AlDyMn [Imma], (121) facet
functional: ML-r2SCAN meta-GGA
specific surface energy: 1.40 J/m²